The following values are all machine-learning estimates of the named functional's results, rather than calculations or measurements. Some random noise has been added.

Evaluating the pair dissociation energy (energy needed to split the neutral pair into isolated neutral defects) for the 1NN complex of Zn substituting for Ge with substitutional Si in germanium with ML-predicted HSE06 gives 0.4 eV.
This section concerns W(110) on B-ended ScB2(11-21) (aluminium diboride structure) with H at a dose of 3.6e14 cm^-2 between them (remark: this method has passed no lab check, and failed one on pairs that react), whose relaxed work of separation (cost per unit area of detaching the film, with the impurity on the more favourable face) in ML-predicted r2SCAN+rVV10 is 4.53 J/m².
ML-predicted r2SCAN | an overlayer of CuPd(110) on WO3(010) (monoclinic tungsten trioxide structure) with an amount of Ti equivalent to 0.44 ML at the buried interface (remark: not checked against measurements) | relaxed work of separation (cost per unit area of detaching the film, with the impurity on the more favourable face) | 2.4 J/m²
Entry for the Zr_Si substitutional defect and a single Sn atom replacing Ge side by side in SiGe (remark: all defects neutral): ML-predicted HSE06 pair binding energy = 0.8 eV.
In ML-predicted HSE06, the pairwise binding energy associated with the Cu_i defect and the P_O substitutional defect on neighbouring sites in hafnon, HfSiO4 (remark: all defects neutral) is 4.6 eV.
With ML-predicted r2SCAN, the interfacial work of separation (both surfaces relaxed, impurity retained by the one that binds it more strongly) for Mo(110) on LaAlO3(10-14) (rhombohedral perovskite structure) with 7.4 atoms of Cl per square nanometre where the two meet (remark: not checked against measurements) is 0.0 J/m2.
In the ML-predicted HSE06 description of one N atom in an interstitial position and a single P atom replacing S on neighbouring sites in WS2 (P63/mmc) (remark: all defects neutral), the pairwise binding energy is 1.4 eV.
Entry for the Zr_i defect in the first coordination shell of interstitial vanadium in SnO2 (remark: all defects neutral): ML-predicted HSE06 defect-defect binding energy = -0.9 eV.
The neutral-pair binding energy (positive when the pair is more stable than its separate neutral parts) obtained with ML-predicted HSE06 for Ru at an interstitial site as a nearest neighbour of Se occupying one As site in zinc-blende BAs is 0.6 eV.
Result for NbB(111) (CrB structure) covered first with 1.2e15 S atoms per square centimetre and then with Zn(0001) (remark: this method has passed no lab check, and failed one on pairs that react), ML-predicted r2SCAN+rVV10 level, impurity-modified work of separation: about 1.2 J/m².
For the NiSi2 (fluorite type)/SiGe(110) interface with the Zr interstitial (remark: an idealized interface), we find the ML-predicted r2SCAN segregation energy (final minus initial energy as the dopant leaves the semiconductor interior for the best interface site) to be -2.43 eV.
Our ML-predicted HSE06 estimate of the binding energy for a substitutional Mo atom next to one Ga atom in place of a host Ge atom in germanium (remark: all defects neutral) is -0.07 eV.
Checked the ML-predicted r2SCAN bulk-to-interface segregation energy for Ti at an interstitial site where Bi meets Si(111) (remark: an idealized interface) and got about -0.8 eV.
For a system consisting of a defect pair in BN (P63/mmc) with H substituting for N next to Bi occupying one B site (remark: all defects neutral), the ML-predicted HSE06 defect-pair binding energy is 7.2 eV.
Method: ML-predicted HSE06; property: binding energy (neutral pair relative to its separate neutral parts, positive if bound); structure: an interstitial Li atom with Re substituting for Hf as its nearest neighbour in polar orthorhombic HfO2; value: 4.51 eV.
As for one C atom in an interstitial position held at the vacancy-centred GaV cluster in Ge, the incremental binding energy (separate cluster and interstitial minus the combined complex, all neutral) with ML-predicted HSE06 comes out at 5.17 eV.
The value we adopt for the ML-predicted r2SCAN relaxed work of separation (impurity left on the energetically preferred surface) of HfO2(-111) (baddeleyite structure) coated with Rh(001), with an amount of Cl equivalent to 2/3 ML at the boundary (remark: not checked against measurements) is 0.2 J/m2.
Result for a single B atom replacing Ge at the boundary between Ge(001) and a film of Ag3Sn (remark: an idealized interface), ML-predicted r2SCAN level, dopant segregation energy: -0.26 eV.
